Surrogate-model predictions

| formula | symmetry | system | functional | result |
|---|---|---|---|---|
| anatase TiO2 | - | Ba_Ti-Ge_Ti pair | ML-predicted HSE06 | reaction energy gain for Ba_Ti(-2) + Ge_Ti(0) → Ba_Ti–Ge_Ti(-2) 0.19 eV |
| alpha-BeO | - | Zn_Be substitutional defect immediately neighbouring P substituting for O | estimated HSE06 | complex binding energy, P_O(+3) + Zn_Be(+1) → P_O–Zn_Be(+4) 0.63 eV |
| diamond cubic Si | Fd-3m | B on Si's site next to Ga on Si's site | ML-estimated HSE06 | binding energy (positive if they attract) (B_Si(-1) + Ga_Si(-1) → B_Si–Ga_Si(-2)) -0.45 eV |
| zinc-blende SiGe | - | Sn occupying one Si site as a nearest neighbour of substitutional C on the Si site, an ordered alloy | ML-predicted HSE06 | binding energy (positive if they attract) (between neutral defects) 0.15 eV |
| crystalline InGaZnO4, with Ga and Zn ordered in rows | - | one Si atom in place of a host Zn atom as a nearest neighbour of an interstitial Mn atom | ML-predicted HSE06 | association energy for Si_Zn(+2) + Mn_i(+2) → Si_Zn–Mn_i(+4) -1.27 eV |
| quartz-type GeO2 | - | Br on O's site next to F on O's site | ML-estimated HSE06 | energy released by the reaction Br_O(+1) + F_O(+1) → Br_O–F_O(+2) -0.31 eV |
| bulk hexagonal BN | - | W_B-V_N pair | surrogate HSE06 | complex binding energy for total charge +3 0.67 eV |
| zinc-blende ZnSe | - | Nb_Zn substitution beside germanium substituting for zinc | estimated HSE06 | binding energy (positive if they attract) (Fermi level at the conduction band's bottom) 0.27 eV |
| beta-Ga2O3 | - | P on O's site next to interstitial N | estimated HSE06 | defect-pair binding energy for P_O(0) + N_i(0) → P_O–N_i(0) 1.43 eV |
| wurtzite ZnO | P63mc | Si occupying one Zn site directly beside a single F atom replacing O | ML-HSE06 | binding energy (attraction positive) for F_O(+1) + Si_Zn(+2) → F_O–Si_Zn(+3) -1.35 eV |
| α-quartz SiO2 | - | Sb-on-Si substitution as a nearest neighbour of C at a site normally held by O | ML-predicted HSE06 | neutral complex dissociation energy 3.06 eV |
| bulk 2H-WS2 | - | Mo on W's site next to interstitial Fe | surrogate HSE06 | binding energy (positive if they attract) (Mo_W(0) + Fe_i(+2) → Mo_W–Fe_i(+2)) -0.03 eV |
| α-Al2O3 | - | nearest-neighbour pair of the Fe_Al substitutional defect and Ti occupying one Al site | ML-HSE06 | E_B (neutral) 0.62 eV |
| cubic BAs | - | C on As's site next to Nb on B's site | ML-HSE06 | binding energy (positive if they attract) (C_As(-1) + Nb_B(+2) → C_As–Nb_B(+1)) 1.63 eV |
| monoclinic HfO2 | - | single Mn atom replacing Hf paired with N at an interstitial site at nearest-neighbour distance | ML-predicted HSE06 | equilibrium binding energy at the host's own trapped hole's level -0.31 eV |
| monoclinic ZrO2 | - | Ba_Zr-La_Zr complex | ML-predicted HSE06 | binding energy when E_F lies at mid-gap -0.09 eV |